Output of a DFT surrogate for possibly hypothetical materials

- a-Si₀.₅La₀.₃₉Al₀.₁₁O₁.₃₄N₀.₂₇: ML-r²SCAN (remark: a learned potential made the glass) estimated bandgap energy with band tails included 3.6 eV
- amorphous As22S78: ML-r²SCAN+D3 (remark: a learned potential made the glass) estimated Eg excluding tail states 2.2 eV
- a-Se₅₀Ga₃₁Si₁₉: ML-r²SCAN+D3 (remark: a learned potential made the glass) estimated Eg excluding tail states 1.9 eV
- a-Se₅₆Ge₂₁S₁₃Si₁₀: ML-r²SCAN+D3 (remark: a learned potential made the glass) estimated Eg excluding tail states 1.9 eV
- a-Al₂O₃-Y₂O₃-SiO₂ (27.4 mol% Y₂O₃ and 23 mol% SiO₂, balance Al₂O₃): ML-r²SCAN (remark: a learned potential made the glass) estimated bandgap energy with band tails included 4.4 eV
- amorphous Ga65Sr35 oxide: ML-r²SCAN (remark: a learned potential made the glass) estimated bandgap energy with band tails included 3.4 eV
- a-TiO₂-SiO₂-Sc₂O₃ (37.3 mol% SiO₂ and 13 mol% Sc₂O₃, balance TiO₂): ML-HSE06 (remark: a learned potential made the glass) estimated bandgap energy with band tails included 4.4 eV
- a-Si₀.₇₃Ta₀.₁₉Y₀.₀₈O₁.₆₈N₀.₂₅: ML-HSE06 (remark: a learned potential made the glass) estimated bandgap energy with band tails included 4.1 eV